Machine-learning estimates, not calculations

{"formula": "HfO2", "sg": "Pca21", "case": "K in place of one Hf atom paired with interstitial Cr", "xc": "surrogate HSE06", "fixed-charge binding energy for K_Hf(-3) + Cr_i(+3) → K_Hf–Cr_i(0) [eV]": 2.52}